According to ML-r2SCAN+rVV10, a film of CuAu(101) on NbC(110) has an interfacial separation of 2.10 Å. According to ML-r2SCAN+D4, U₂Hg₂O₈(SeO₃) (P-1) has a density of 7.36 g/cc. At the ML-r2SCAN meta-GGA level, LaNiP$_{2}$ (I4/mmm, tetragonal) shows a ħω of the lowest plasmon of 16.1 eV. At the ML-r2SCAN meta-GGA level, Ca3V (Cmcm) shows a stiffness coefficient c$_{66}$ of 13.2 GPa.